monolayer WSi2N4 on VTe2 by ML-r2SCAN+rVV10 with HSE06 band edges (remark: this method failed a lab check) → Schottky barrier Φn 1.8 eV